Cd<sub>3</sub>Cu<sub>12</sub>Ir<sub>2</sub>Rh (space group P3m1, trigonal) by ML-DFT (r2SCAN) → density 11.0 g/cm³
Ag<sub>2</sub>Bi<sub>2</sub>WO<sub>7</sub> (space group Cc, monoclinic) by ML-DFT (r2SCAN) → density 8.63 g/cm³
ScGaP<sub>2</sub> (space group P6<sub>3</sub>mc, hexagonal) by ML-r2SCAN+rVV10 → density 3.70 g/cm³
CaMgSn2 (space group P4/mmm) by ML-DFT (r2SCAN) → density 4.87 g/cm³
LiSrYMg<sub>3</sub>N<sub>4</sub> (space group P1, triclinic) by ML-DFT (r2SCAN) → density 3.87 g/cm³
C<sub>6</sub>H<sub>6</sub>N<sub>2</sub>O<sub>2</sub>S (space group P2<sub>1</sub>/c, monoclinic) by ML-r2SCAN+rVV10 → density 1.63 g/cm³
Ti<sub>10</sub>V<sub>3</sub>Ni<sub>5</sub>Sn<sub>2</sub> (space group C2/m, monoclinic) by ML-DFT (r2SCAN) → density 6.44 g/cm³
Y<sub>3</sub>C (space group C2/m, monoclinic) by ML-r2SCAN+D4 → density 4.47 g/cm³